Surrogate-model predictions

formula & space group & case & functional & remark & result \\
\hline
rhombohedral LaAlO3 & R-3c & Fe on La's site next to interstitial La & surrogate HSE & shallow levels aren't counted & trap depth Ec − Et (3+/2+) 3.5 eV \\
HfZrO4 & Pc & Be on Zr's site next to Ti on Hf's site, an ordered alloy & ML-estimated HSE & shallow levels aren't counted & trap depth Ec − Et (2+/+) 5.04 eV \\
2H-MoS₂ & P6₃/mmc & Mo-site Mg paired with interstitial Co & estimated HSE & shallow levels aren't counted & trap depth Ec − Et (−/2−) 0.78 eV \\
4H-SiC & - & Si-site Pt paired with interstitial Ni & ML-predicted HSE & shallow levels aren't counted & trap depth Ec − Et (2+/+) 3.06 eV \\